# Approximate values from a learned model for real and hypothetical materials (not simulated directly)

CaSn2SrS6 [Pmn21] | ML-HSE06 hybrid DFT | predicted band gap: 1.60 eV
AgBe2LaS4 [I-42m], neutral Ag vacancy (VAg), Ag-rich | ML-r2SCAN meta-GGA | defect formation energy: 0.69 eV
CaMo2O5 [Cccm] | ML-r2SCAN meta-GGA | predicted band gap: 0.00 eV
film of CaMg2Sb2(0001) [P-3m1] on BaSnO3(100) [Pm-3m] | ML-r2SCAN+rVV10 with HSE06 band edges | valence offset (film less substrate): 3.19 eV
PdTe on 6H-SiC(000-1) | ML-r2SCAN meta-GGA | interface energy: 1.16 J/m²
Sr3Sc5BiO11 [Pmmn] | ML-r2SCAN+rVV10 | energy of formation: -3.42 eV per atom
ZrN(100) [Fm-3m] contact on AlP(110) [F-43m] | ML-r2SCAN+rVV10 with HSE06 band edges (remark: this method failed a lab check) | electron barrier: 0.80 eV
NbH2 on AlSb(001) | ML-r2SCAN meta-GGA | interface energy: 1.00 J/m²
ThZr3N4 [Pm-3m] | ML-HSE06 hybrid DFT | predicted band gap: 0.00 eV
Y5W2O12 [C2/m], (11-2) surface | ML-r2SCAN meta-GGA | ionization potential: 3.50 eV
double-layer BiSe2 | ML-r2SCAN+rVV10 (remark: this method failed a lab check) | work of separation: 0.338 J/m²
MoSeS [P63mc], S vacancy (VS) | ML-r2SCAN+rVV10 with HSE06 band edges (remark: further charges may be stable) | transition level above valence band (0/-1): 0.88 eV